Output of a DFT surrogate for real and hypothetical materials:

With ML-r²SCANh, we obtain for monoclinic Sr7W4O19 [C2/m, monoclinic] a static dielectric constant of 41.8.

Calculations on Bi2FeRhO6 [R3] with ML-r²SCAN+U, with HSE06's ε∞ yield a static dielectric constant of 38.8.

Calculations on orthorhombic potassium hexafluorozirconate [Cmcm, orthorhombic] with ML-DFT (r2SCAN) yield a static dielectric constant of 8.5.

With ML-PBEsol+U, we obtain for triclinic ScIn3Bi4O12 [P-1, triclinic] a static dielectric constant of 49.2.

With ML-DFT (r2SCAN), we obtain for Ag2Mo3Hf4Si3O24 [R32] a static dielectric constant of 10.9.

Calculations on MgAl2Se4 [Pnma] with ML-r²SCAN and r²SCAN+rVV10 yield a static dielectric constant of 10.6.

With ML-DFT (r2SCAN), we obtain for RbK4AuP2 [P63/mmc] a static dielectric constant of 11.6.

With ML-r²SCANh, we obtain for triclinic NaCa4Ti5FeO16 [P-1, triclinic] a static dielectric constant of 92.

With ML-DFT (r2SCAN), we obtain for triclinic Ba8La3YTa4O24 [P1, triclinic] a static dielectric constant of 38.3.

With ML-r²SCAN and r²SCAN+rVV10, we obtain for triclinic Ba4HfTiTe2Se6 [P1, triclinic] a static dielectric constant of 19.5.

Calculations on orthorhombic CaMgSiCO6 [Pmc21, orthorhombic] with ML-DFT (r2SCAN) yield a static dielectric constant of 7.7.

With ML-r²SCAN+U, we obtain for orthorhombic hafnium pyrovanadate [Pnna, orthorhombic] a static dielectric constant of 13.6.

Calculations on TlSbTe3 [R3m] with ML-r²SCAN and r²SCAN+rVV10 yield a static dielectric constant of 89.

Calculations on orthorhombic Rb3Ra3ZnSbO8 [F222, orthorhombic] with ML-DFT (r2SCAN) yield a static dielectric constant of 15.9.

Calculations on orthorhombic neodymium gallate with ML-DFT (r2SCAN) yield a static dielectric constant of 20.3.

With ML-r²SCAN and r²SCAN+rVV10, we obtain for Ca6AsP2I3 [C2/m] a static dielectric constant of 11.6.

With ML-r²SCAN+U, we obtain for CaIrO4 [P21] a static dielectric constant of 30.6.

Calculations on rhombohedral Gd2V2O2Se3 [R-3m, rhombohedral] with ML-DFT (r2SCAN) yield a static dielectric constant of 15.3.

Calculations on monoclinic Sr2FeScO5 [P21/m, monoclinic] with ML-r²SCAN+U and HSE06 yield a static dielectric constant of 17.4.

With ML-DFT (r2SCAN), we obtain for monoclinic Cu2Ti2O5 [P2, monoclinic] a static dielectric constant of 25.4.

Calculations on orthorhombic YInTe3 [Ama2, orthorhombic] with ML-r²SCAN and r²SCAN+rVV10 yield a static dielectric constant of 11.8.

With ML-DFT (r2SCAN), we obtain for orthorhombic SrSn2O5 [P212121, orthorhombic] a static dielectric constant of 12.6.

With ML-r²SCAN+U and HSE06, we obtain for orthorhombic Fe2Al2Sb2O9 [Pbam, orthorhombic] a static dielectric constant of 13.1.

With ML-r²SCAN and r²SCAN+rVV10, we obtain for orthorhombic BaSi2S5 [Cmce, orthorhombic] a static dielectric constant of 8.9.

Calculations on cubic K3VGeSe4S [I-43m, cubic] with ML-r²SCAN and r²SCAN+rVV10 yield a static dielectric constant of 7.7.

Calculations on monoclinic Ag2ClBr·H2O [P21, monoclinic] with ML-r²SCAN and r²SCAN+rVV10 yield a static dielectric constant of 8.9.

Calculations on InAlWO6 [P-31c] with ML-r²SCANh yield a static dielectric constant of 20.8.

Calculations on cubic nickel germanate [F-43m, cubic] with ML-DFT (r2SCAN) yield a static dielectric constant of 8.7.

Calculations on tetragonal BeMg2Al2N4 [P4/m, tetragonal] with ML-hybrid DFT (HSE06) yield a static dielectric constant of 11.5.

Calculations on orthorhombic potassium tetrahydridozincate [Pnma, orthorhombic] with ML-DFT (r2SCAN) yield a static dielectric constant of 7.6.

Calculations on K2Cu3O2I [R-3m] with ML-DFT (r2SCAN) yield a static dielectric constant of 6.17.

With ML-DFT (r2SCAN), we obtain for trigonal Ba3Ga2Si4O14 [P321, trigonal] a static dielectric constant of 9.4.